- orthorhombic AgZnBSe3 (1 0 0) surface (C222_1, no. 20): ML-r²SCAN specific surface energy 0.25 J/m²
- cerium (111) in contact with yttrium fluoride (111) (β-YF3 type): ML-r²SCAN+rVV10 (remark: this method failed a lab check) W_sep 0.99 J/m²
- orthorhombic BaIn2O4 (Pnma, no. 62), In–Ba antisite pair, charge: 0: ML-r²SCAN close anti-site pair energy 2.42 eV
- Na2Ca2FeH8 (Pbam), (010) surface, from the bulk band edges: ML-r²SCAN ionization potential 3.53 eV
- orthorhombic CuHgSeCl (1 1 0) surface (Pmma, no. 51): ML-r²SCAN+rVV10 specific surface energy 0.34 J/m²
- orthorhombic Sb5Ge2S3 (Cmmm, no. 65): ML-r²SCAN modulus of elasticity in shear 18.0 GPa
- monoclinic BaMg8In8CuIr (C2, no. 5): ML-r²SCAN Drude plasma energy ħΩ_p 3.63 eV
- amorphous Si29Te71: ML-r²SCAN+rVV10 (remark: a learned potential made the glass) E_form 0.04 eV per atom